Machine-learning estimates for materials that may not exist.

amorphous Ge45Mg32P23 oxide / ML-r2SCAN+rVV10 (remark: a learned potential made the glass) / volumetric mass density 3.5 g/cc
Mo deposited on O-terminated diamond(001) / ML-r2SCAN meta-GGA / specific interfacial energy -2.0 J m⁻²
CoIr (space group Pmma, no. 51), (001) facet / ML-DFT (PBEsol) / E_surf 2.7 J m⁻²
CuPd(110) on Y2Si2O7(110) (thortveitite structure) / ML-r2SCAN+rVV10 with HSE06 band edges / n-type SBH 2.9 eV
HoRh(100)/cubic La(100) interface / ML-r2SCAN+rVV10 (remark: this method failed a lab check) / work of separation W_sep 3.4 J m⁻²
Ba4AlSbO8 (space group Cmmm), O vacancy, in the growth that favours it most / ML-r2SCAN with HSE06 band edges (remark: further charges may be stable) / ΔHf (EF = E_VBM + Eg/2) 1.1 eV
a-La₀.₉₅Ti₀.₀₅O₁.₅₂₅ / ML-r2SCAN+rVV10 (remark: a learned potential made the glass) / Young's modulus 77 GPa
ZrO₂ with a GaMg metal gate / ML-r2SCAN meta-GGA (remark: a learned potential made the glass) / unrelaxed work of separation 1.9 J m⁻²
CaRu₄Sb₁₂ (space group P2₁/m, no. 11) / ML-r2SCAN meta-GGA / predicted bandgap energy 0.0 eV
InNbS₄ (space group C2/m, no. 12) / ML-r2SCAN+rVV10 / E_form -0.8 eV per atom
YOsSe (space group P2₁/c, no. 14) / ML-r2SCAN meta-GGA / K0 107 GPa
Zn₀.₆Zr₀.₄O₁.₀₂N₀.₂₅/GaN insulator-semiconductor interface / ML-r2SCAN with hybrid band edges (remark: a learned potential made the glass; this method failed a lab check) / conduction band discontinuity (insulator relative to the semiconductor) 0.5 eV